Output of a DFT surrogate for materials that may not exist (not simulated directly):

LiS6ScSi2 [C2/c] was studied in ML-DFT-HSE06 (remark: without LO-TO splitting), where its highest-frequency Γ mode without LO–TO splitting equals 599 cm⁻¹.

Within ML-r2SCAN+U, CoGa2TiO6 [Pnnm] (remark: without LO-TO splitting) is found to have a highest-frequency Γ mode without LO–TO splitting of 783 cm⁻¹.

Ag2BaHfS4 [I222] was studied in ML-DFT-r2SCAN (remark: without LO-TO splitting), where its highest-frequency Γ mode without LO–TO splitting equals 360 cm⁻¹.

Fe3Sc2Si3Ti [Pnma] was studied in ML-DFT-r2SCAN (remark: without LO-TO splitting), where its highest-frequency Γ mode without LO–TO splitting equals 398 cm⁻¹.

Cs2GeS2Se [Imm2] was studied in ML-DFT-r2SCAN (remark: without LO-TO splitting), where its highest-frequency Γ mode without LO–TO splitting equals 423 cm⁻¹.

Within ML-DFT-r2SCAN, In5O7(OH) [P63mc] (remark: without LO-TO splitting) is found to have a highest-frequency Γ mode without LO–TO splitting of 2898 cm⁻¹.

YLaWO6 [P42nm] was studied in ML-DFT-r2SCAN (remark: without LO-TO splitting), where its highest-frequency Γ mode without LO–TO splitting equals 836 cm⁻¹.

Within ML-r2SCANh, CsO2Sc [R-3m] (remark: without LO-TO splitting) is found to have a highest-frequency Γ mode without LO–TO splitting of 525 cm⁻¹.

Within ML-DFT-r2SCAN, Bi5Lu3O12 [Ia-3d] (remark: without LO-TO splitting) is found to have a highest-frequency Γ mode without LO–TO splitting of 651 cm⁻¹.

Within ML-DFT-r2SCAN, C18H20N6O6 [P-1] (remark: without LO-TO splitting) is found to have a highest-frequency Γ mode without LO–TO splitting of 3333 cm⁻¹.

Within ML-DFT-r2SCAN, Al2SSi [I-42d] (remark: without LO-TO splitting) is found to have a highest-frequency Γ mode without LO–TO splitting of 470 cm⁻¹.

Within ML-r2SCAN+rVV10, Cs2PdSSe [P4/ncc] (remark: without LO-TO splitting) is found to have a highest-frequency Γ mode without LO–TO splitting of 308 cm⁻¹.

Within ML-DFT-r2SCAN, Nb4MoSi3 [I4/mcm] (remark: without LO-TO splitting) is found to have a highest-frequency Γ mode without LO–TO splitting of 442 cm⁻¹.

Sb2TePdO6 [P21/c] was studied in ML-r2SCAN+U (remark: without LO-TO splitting), where its highest-frequency Γ mode without LO–TO splitting equals 698 cm⁻¹.

AlAsS4 [P-42c] was studied in ML-r2SCAN+rVV10 (remark: without LO-TO splitting), where its highest-frequency Γ mode without LO–TO splitting equals 494 cm⁻¹.

Ce2Dy14Mo7O48Os [C2/c] was studied in ML-r2SCANh (remark: without LO-TO splitting), where its highest-frequency Γ mode without LO–TO splitting equals 872 cm⁻¹.